formula & symmetry & method & predicted absorption threshold measured from the band-gap energy [eV] \\
\hline
monoclinic BiAgF₃ & P2₁/m & ML-r2SCAN shifted to the HSE06 gap & 0.39 \\